Approximate values from a learned model.

C5H6AgN3O2 (space group Fdd2), Cl on O's site
functional: ML-HSE
remark: further charges may be stable
trap level Et − Ev (+/0): 0.62 eV

Rb₅Nb₂S₄Cl₉ (space group Immm), point defect Va_Cl
functional: ML-DD-RSH-CAM
remark: further charges may be stable
trap level Et − Ev (+/0): 1.61 eV

LiBeP (space group P4/nmm), point defect S_P
functional: ML-r2SCAN with HSE06 band edges
remark: further charges may be stable
trap level Et − Ev (+/0): 1.78 eV

BaZr₄(AsO₄)₆ (space group R-3), point defect N_O
functional: ML-DD-RSH-CAM
remark: further charges may be stable
trap level Et − Ev (+/0): 3.24 eV